compound & symmetry & case & functional & result \\
\hline
melilite Sr2CoSi2O7 & - & - & ML-r2SCAN+U and HSE06 & largest shear thickness coupling k2 0 % \\
Sc2GaAl5 & Pbam & - & ML-r2SCAN meta-GGA & resistivity times mean free path along worst axis 14 ×10⁻¹⁶ Ω m² \\
Ba3Sr30Ta2BeO39 & I222 & evaluated at temperature T = 300 K & ML-r2SCAN meta-GGA & lattice thermal conductivity in 100 nm grains 1.6 W/(m K) \\
Y5Ga2Sb2 & Cmce & - & ML-r2SCAN meta-GGA & hydrostatic bulk modulus 63 GPa \\
CoPd2Al3 & P6/mmm & - & ML-r2SCAN meta-GGA & highest phonon frequency 391 cm-1 \\
Ga3VRh2S9 & Immm & - & ML-r2SCAN+U & elastic constant (C13) 59 GPa \\
Sr3V9Zn4Au6 & Immm & - & ML-r2SCAN meta-GGA & width of hyperbolic range 0.00 eV \\
BeMn2O4 & C2/m & - & ML-r2SCAN+U & predicted least direct gap 1.1 eV \\